Machine-learning estimates for known or invented materials (not first-principles results).

ML-r2SCAN+U predicts that MgMnGe4O10 (P4/ncc) has a CBM effective mass of 0.40 m_e.
ML-r²SCAN gives ZnAl2SiN4 (Pmc21) a valence-band hole effective mass of 1.52 m_e.
ML-r²SCAN predicts that the calcium yttrium sulfide CaYS2 (P3m1) has a bulk modulus B_0 of 72 GPa.
ML-r2SCAN+rVV10 with HSE06 band edges predicts that titanium(0001)/strontium fluoride (111) has an n-type barrier height of 1.99 eV.
ML-HSE06 gives Al2AsSe (P4/mmm) a predicted band gap E_g of 0.00 eV.
ML-HSE06 with spin–orbit coupling gives the GaAs0.1875Sb0.8125/In0.0625Al0.9375As0.5625Sb0.4375 interface on a (001) GaSb substrate (remark: this method failed a lab check) an E_c(In0.0625Al0.9375As0.5625Sb0.4375) - E_c(GaAs0.1875Sb0.8125) of 0.37 eV.
ML-r²SCAN predicts that the lanthanum thallium oxide LaTlO3 (R-3) has a valence-band hole effective mass of 2.56 m_e.
ML-HSE06 predicts that Sr3Bi3PRh2 (C2/m) has a predicted band gap E_g of 0.00 eV.
ML-r2SCAN+rVV10 predicts that hexagonal Ru2B3(10-11)/tantalum nitride (11-20) (P-6m2) (remark: this method failed a lab check) has a work of separation (WoS) of 4.51 J/m2.
ML-r²SCAN predicts that the calcium zirconium titanium oxide Ca2ZrTiO6 (P21/c) (at 300 K) has an isotope-pure lattice thermal conductivity (LTC) of 4.0 W/(m K).
ML-r2SCAN+rVV10 gives a-Ge–Sb–Te–Se (48 at.% Ge, 5 at.% Sb, 4 at.% Te and 43 at.% Se) (remark: a learned potential made the glass) an elastic modulus of 31.3 GPa.
ML-HSE06 with spin–orbit coupling gives the In0.1875Al0.8125P0.8125Sb0.1875/In0.5Al0.5P interface on a (001) GaAs substrate (remark: this method failed a lab check) an E_v(In0.1875Al0.8125P0.8125Sb0.1875) - E_v(In0.5Al0.5P) of 0.39 eV.
ML-r²SCAN predicts that InGaFe4Ir2 intermetallic (R3) has an elastic shear modulus of 52 GPa.
ML-r²SCAN predicts that the hafnium titanium germanide Hf2TiGe2 (C2/m) has a formation enthalpy of -0.73 eV per atom.
ML-HSE06 gives substitutional dysprosium on the cadmium site (Dy_Cd) in ordered CdTe0.25Se0.75 (R3m) (remark: further charges may be stable; 4f levels left out) a transition level ε(0/+1) measured from the VBM of 0.91 eV.
ML-r2SCAN+U gives MnHfCl6 (Fm-3m) a CBM effective mass of 3.1 m_e.
ML-r2SCAN+rVV10 predicts that monolayer InSe on Ni(111) has an unrelaxed work of adhesion of 1.01 J/m2.
ML-r²SCAN gives the barium titanium tin oxide Ba15Ti16SnO48 (P4mm) a formation enthalpy of -3.36 eV per atom.
ML-HSE06 gives KBi(NO3)Cl3 (P21/c) a predicted band gap E_g of 4.52 eV.
ML-r²SCAN gives B in an hcp Co matrix (T = 700 K) a free energy of solute segregation to grain boundaries of -1.29 eV.
ML-r²SCAN gives Sc2NiIr intermetallic (P4/mmm) an orientation-averaged linear expansion coefficient α(300 K) of 9.9 ppm/°C.
ML-r2SCAN+rVV10 with HSE06 band edges predicts that a substitutional chlorine dopant (Cl_Po) in Po (P3121) (remark: further charges may be stable) has a transition level ε(0/+1) measured from the VBM of 0.46 eV.
ML-r²SCAN gives Ba2La9Bi12Rh11 intermetallic (P63/m) a ρ(300 K) of 160 μΩ cm.
ML-r2SCAN+rVV10 predicts that the Fr2H2Se (312) surface (C2/c) (from the bulk band edges) has a valence band maximum below the vacuum level of 3.64 eV.
ML-r²SCAN gives the (331) facet of Ru2VGa intermetallic (Fm-3m) a γ_surf of 2.98 J/m2.
ML-BEEF-vdW, on RPBE's structures gives the (221) facet of Pd13Sc2 intermetallic (P-1) a ΔE_ads of H* (DFT, BEEF-vdW) of -0.53 eV.
ML-r²SCAN gives the (10-11) facet of tantalum molybdenum nitride Ta7MoN8 (P-62m) an electron work function of 4.23 eV.
ML-r²SCAN gives a-Si-Sr-Al-Zr-O-N (cation ratio Si:Sr:Al:Zr = 28:26:23:23, N/(N+O) = 0.74) (remark: a learned potential made the glass) a static dielectric constant of 14.5.
ML-r2SCAN+rVV10 gives trigonal aluminum phosphate (0001)/trigonal MgBe2N2(0001) (remark: this method failed a lab check) a work of separation (WoS) of 1.60 J/m2.
ML-r²SCAN gives the strontium vanadium hydride SrV2H6 (Fd-3m) an elastic shear modulus of 48.3 GPa.
ML-HSE06 predicts that ordered PbTe0.25Se0.75 (P3m1) has a predicted band gap E_g of 0.78 eV.
ML-r2SCAN on a learned potential's paths gives nickel interstitial migration in zinc nickel silicide Zn2Ni3Si (R-3m) (path: the easiest) a migration barrier of 0.50 eV.